Learned estimates of DFT results for real and hypothetical materials (not first-principles results):

Task: estimate the ML-r²SCAN+rVV10 result for single-layer ZrNCl on a Hf(0001) electrode.
Answer: unrelaxed work of separation 1.07 J/m²

Q: What does ML-r²SCAN+rVV10 give for monolayer phosphorene on Mo(110)?
A: The unrelaxed work of separation is 4.83 J/m².

Q: What does ML-r²SCAN+rVV10 give for single-layer ZrNCl on a HfSiS electrode?
A: The unrelaxed work of separation is 0.24 J/m².

Task: estimate the ML-r²SCAN+rVV10 result for monolayer h-BN on In(101).
Answer: unrelaxed work of separation 0.30 J/m²

Task: estimate the ML-r²SCAN+rVV10 result for monolayer InSe on VTe2.
Answer: unrelaxed work of separation 0.25 J/m²

Q: What does ML-r²SCAN+rVV10 give for single-layer WSSe (S side down) on a Hf(0001) electrode?
A: The unrelaxed work of separation is 2.71 J/m².

Task: estimate the ML-r²SCAN+rVV10 result for monolayer WSi2N4 on Pt(100).
Answer: unrelaxed work of separation 0.59 J/m²

Q: What does ML-r²SCAN+rVV10 give for monolayer WSi2N4 on Td-MoTe2?
A: The unrelaxed work of separation is 0.27 J/m².

Task: estimate the ML-r²SCAN+rVV10 result for single-layer BiOCl on a NbS2 electrode.
Answer: unrelaxed work of separation 0.22 J/m²

Q: What does ML-r²SCAN+rVV10 give for monolayer α-In2Se3 (octahedral In down) on TaN(110)?
A: The unrelaxed work of separation is 4.54 J/m².

Task: estimate the ML-r²SCAN+rVV10 result for single-layer GaTe on a Zr(0001) electrode.
Answer: unrelaxed work of separation 2.22 J/m²

Task: estimate the ML-r²SCAN+rVV10 result for monolayer ZrSe2 on Rh(111).
Answer: unrelaxed work of separation 1.57 J/m²